Estimates, from a fitted model

For each compound: ML-estimated band-gap energy [eV]; ML-estimated θ_D [kelvins]; ML-estimated thermal conductivity [W/(m K)]
In0.46Ga0.54AgSe2: 1.5 184 0.73
Ga0.1Cd0.97As0.03Te0.9: 1.2 167 1.7
Rb10Zn4Ge4S17: 3.3 200 1.0
Al3AgSe5: 2.9 242 1.1
Pb0.85Ba0.15Se (#225): 0.53 174 0.9
Hg7.5As3.99P0.01Cl6: 1.8 139 0.57
Rb2ZrCl4Br1.4I0.6: 3.1 154 0.56
Rb2NaBiI2Cl4: 2.5 149 0.35
Na2InLaSe4: 2.4 216 1.0
Ba3B2S6: 3.3 228 1.1
Te0.85Se0.15: 0.52 151 1.3
Cu4Cs4Cl10O: 2.2 146 0.56
Al2Li2Ba3SiS9: 4.0 292 1.2
Mn2As0.12V1.88O7 (C2/m): 1.8 414 3.0
TmPrSe3: 1.6 231 1.1
Cu4CeP12: 0.64 453 4.9
Sn0.94Sr0.06Ge3Te4: 0.54 191 1.0
La3AsSe5Cl2: 2.2 224 0.78
Sn0.4Si0.6Cu2S3 (#9): 1.6 318 1.4
Sr5P3H: 1.5 278 1.7
Sn0.35Te0.87Pb0.65Se0.13: 0.12 179 1.1
CsCd2ClO2: 3.2 197 1.5
Mo6Ga3Ba6S20: 1.6 256 1.2
Cd0.75In1.9La0.2Ag0.2Te4: 0.9 158 0.71
Cs0.75Rb0.25YHgSe3: 2.5 161 0.56
ZnOAs0.032Sb0.048: 3.0 407 7.5
CrAsSe3: 0.78 226 2.0
Zr0.85Ba0.15S3: 1.9 267 2.5
Nb1.5Ta1.5CuO8 (P21/c): 1.7 409 2.0
Mo0.75W0.25S2: 2.0 298 72
InYSr2Te5: 1.4 181 0.72
CdPbGeSe4: 1.6 175 0.57